Estimates, from a fitted model

Table. ML-estimated band gap E_g [electron volts].
ErV2Pr0.2Eu0.8O8 | 3.14
Ba6Ga2Sn0.94Ge0.06Se11 | 2.00
Rb2KBiCl6 | 3.28
Mn3Fe2CuO10 | 1.26
Ge4SiTe3 | 0.66
K3Mo2P3S12 | 1.89
BiCl2.85Br0.15 | 3.28
Ba2NiSO6 (Fm-3m) | 3.85
KS2As (P1) | 2.21
Ba2I4(TeO6)3 (C2/c) | 3.39
Na2FeS2O6 | 3.10
Si0.96Al0.04 (Fd-3m) | 0.97
Ag0.95Cu0.05BiI4 | 1.62
Y2SnB2P2S13 | 2.62
Al2.1Ga4.9P3As4 (F-43m) | 2.14
Na2CaSe2O8 | 4.80